Surrogate-model predictions

low quartz (silicon dioxide), F incorporated on the O sublattice adjacent to a Cr interstitial
functional: estimated HSE06
binding energy E_b for F_O[1-] + Cr_i[0] ⇌ (F_O–Cr_i)[1-] (positive means attraction): 0.97 eV

diamond (carbon), substitutional Ge dopant adjacent to a vanadium interstitial
functional: surrogate HSE06
remark: shallow levels aren't counted
trap level E_t − E_v (1+/0): 3.42 eV

gallium(III) nitride, migration of the S interstitial, 2+ charge state
functional: ML-predicted r2SCAN
migration barrier: 1.21 eV

wurtzite BeO (P63mc), Li on Be's site next to a vacancy of Be
functional: ML-estimated HSE06
remark: shallow levels aren't counted
trap level E_t − E_v (0/1-): 1.71 eV

silicon, substitutional Y dopant adjacent to a C interstitial
functional: estimated HSE06
remark: shallow levels aren't counted
trap level E_t − E_v (0/1-): 0.81 eV

magnesia, Sr incorporated on the Mg sublattice adjacent to a Co interstitial
functional: estimated HSE06
binding energy E_b for Sr_Mg[0] + Co_i[3+] ⇌ (Sr_Mg–Co_i)[3+] (positive means attraction): 0.11 eV

4H-silicon carbide (P63mc), Be incorporated on the Si sublattice adjacent to a K interstitial
functional: ML-predicted HSE06
remark: shallow levels aren't counted
trap depth E_c − E_t (0/1-): 2.53 eV

tetragonal stannous oxide, Y incorporated on the Sn sublattice adjacent to Zn incorporated on the Sn sublattice
functional: ML-HSE06
remark: shallow levels aren't counted
trap depth E_c − E_t (1+/0): 0.46 eV

ordered zincblende SiGe (F-43m), migration of the Mn interstitial, 2+ charge state
functional: estimated r2SCAN
migration barrier: 0.73 eV

α-aluminium oxide (R-3c), In incorporated on the Al sublattice adjacent to Mg incorporated on the Al sublattice
functional: ML-HSE06
remark: shallow levels aren't counted
trap level E_t − E_v (0/1-): 0.83 eV

2H-WS2 (P63/mmc), Be on W's site next to interstitial Ni
functional: ML-predicted HSE06
binding energy E_b for Be_W[2-] + Ni_i[1+] ⇌ (Be_W–Ni_i)[1-] (positive means attraction): 1.58 eV

monoclinic HfO2 (P21/c), B on Hf's site next to P on Hf's site
functional: ML-estimated HSE06
remark: shallow levels aren't counted
trap level E_t − E_v (2-/4-): 5.24 eV

zircon-type ZrSiO4, B incorporated on the Zr sublattice adjacent to Hf incorporated on the Si sublattice
functional: estimated HSE06
binding energy E_b for B_Zr[1-] + Hf_Si[0] ⇌ (B_Zr–Hf_Si)[1-] (positive means attraction): 0.81 eV

aluminum nitride, S incorporated on the N sublattice adjacent to a Li interstitial
functional: ML-HSE06
binding energy E_b for S_N[0] + Li_i[1+] ⇌ (S_N–Li_i)[1+] (positive means attraction): 0.26 eV

rocksalt tantalum monocarbide (Fm-3m), diffusion of the Sn_Ta-V_Ta complex
functional: estimated r2SCAN
migration barrier: 4.92 eV

germanium, substitutional Al dopant adjacent to a substitutional O dopant
functional: ML-estimated HSE06
remark: shallow levels aren't counted
trap level E_t − E_v (1+/0): 0.34 eV

garnet Y3Al5O12 (Ia-3d), migration of the Fe interstitial, neutral charge state
functional: surrogate HSE06
migration barrier: 0.54 eV

β-gallia, O-site vacancy adjacent to a Be interstitial
functional: ML-estimated HSE06
binding energy E_b for V_O[0] + Be_i[2+] ⇌ (V_O–Be_i)[2+] (positive means attraction): 0.31 eV

gallium(III) phosphide, As incorporated on the Ga sublattice adjacent to Fe incorporated on the Ga sublattice
functional: ML-estimated HSE06
binding energy E_b for As_Ga[1+] + Fe_Ga[1-] ⇌ (As_Ga–Fe_Ga)[0] (positive means attraction): 0.49 eV

monoclinic ZrO2 (P21/c), Ag on Zr's site next to Na on Zr's site
functional: estimated HSE06
remark: shallow levels aren't counted
trap level E_t − E_v (1-/2-): 1.03 eV

rutile SnO2 (P42/mnm), Na on Sn's site next to interstitial C
functional: ML-HSE06
remark: shallow levels aren't counted
trap level E_t − E_v (3+/2+): 0.34 eV

HZO (Pc), Li incorporated on the Hf sublattice adjacent to Te incorporated on the O sublattice, ordered alloy
functional: ML-HSE06
binding energy E_b for Fermi energy at mid-gap (positive means attraction): 1.37 eV

disilicon dinitride oxide (Cmc21), Zr incorporated on the Si sublattice adjacent to a C interstitial
functional: ML-HSE06
binding energy E_b for Zr_Si[0] + C_i[1+] ⇌ (Zr_Si–C_i)[1+] (positive means attraction): 0.58 eV

zinc-blende CdTe (F-43m), interstitial Cu next to interstitial Na
functional: surrogate HSE06
remark: shallow levels aren't counted
trap level E_t − E_v (2+/0): 1.45 eV

hafnium orthosilicate (I41/amd), Mg incorporated on the Hf sublattice adjacent to S incorporated on the O sublattice
functional: ML-HSE06
binding energy E_b for Fermi energy at mid-gap (positive means attraction): 0.61 eV

cubic boron arsenide, Fe interstitial adjacent to a H interstitial
functional: ML-HSE06
binding energy E_b for Fermi energy at mid-gap (positive means attraction): 1.42 eV

zinc(II) oxide, migration of the Co interstitial, neutral charge state
functional: surrogate r2SCAN
migration barrier: 0.43 eV

A-lanthanum(III) oxide, In incorporated on the La sublattice adjacent to an O self-interstitial
functional: ML-predicted HSE06
binding energy E_b for In_La[0] + O_i[2-] ⇌ (In_La–O_i)[2-] (positive means attraction): 0.53 eV

2H-molybdenum(IV) sulfide (P63/mmc), Sn incorporated on the Mo sublattice adjacent to a F interstitial
functional: ML-predicted HSE06
remark: shallow levels aren't counted
trap level E_t − E_v (1-/2-): 0.69 eV

hexagonal germanium oxide, Te incorporated on the O sublattice adjacent to a H interstitial
functional: ML-predicted HSE06
remark: shallow levels aren't counted
trap level E_t − E_v (1+/1-): 4.59 eV

gallium antimonide, diffusion of the Li_Ga-V_Ga complex, 1+ charge state
functional: ML-estimated r2SCAN
migration barrier: 1.29 eV

cuprite dicopper oxide, Ca incorporated on the Cu sublattice adjacent to a Fe interstitial
functional: ML-predicted HSE06
binding energy E_b for neutral pair from neutral constituents (positive means attraction): 0.82 eV